These calculated values have been blurred a little, so none is exact

Within approximate HSE06 hybrid DFT, the H-Zn pair (H_i–Zn_Ga) in gallium antimonide is found to have a binding energy of the complex (Zn_Ga′ + H_i• → (Zn_Ga-H_i)×, energy cost of separating the pair) of 0.81 eV.
Within approximate HSE06 hybrid DFT, the Si-P pair (Si_i–P_Si) in silicon (remark: P_Si–Si_i(+1) has rearranged away from the named sites) is found to have a binding energy of the complex (P_Si• + Si_i× → (P_Si-Si_i)•, energy cost of separating the pair) of 0.67 eV.
Within approximate HSE06 hybrid DFT, the Sn-C pair (Sn_Hf–C_O) in m-hafnium oxide is found to have a binding energy of the complex (C_O′′ + Sn_Hf× → (C_O-Sn_Hf)′′, energy cost of separating the pair) of 1.14 eV.
Within approximate HSE06 hybrid DFT, the Mn-As pair (Mn_Ga–As_N) in gallium nitride is found to have a binding energy of the complex (As_N× + Mn_Ga× → (As_N-Mn_Ga)×, energy cost of separating the pair) of 0.84 eV.